Estimated by a model fitted to DFT

polar orthorhombic hafnium oxide [#29], As dopant on an O site neighboring a Sc dopant on a Hf site; estimated HSE06 (remark: shallow levels aren't counted); transition level ε(4+/2+) measured down from the CBM: 4.16 eV